Estimated by a model fitted to DFT

estimated r²SCAN predicts that migration of the Cd interstitial in magnesium oxide (MgO) (neutral) has a migration barrier of 0.83 eV.

ML-estimated r²SCAN gives migration of the Mn interstitial in 4H-silicon carbide (+3 charge state) a migration barrier of 2.72 eV.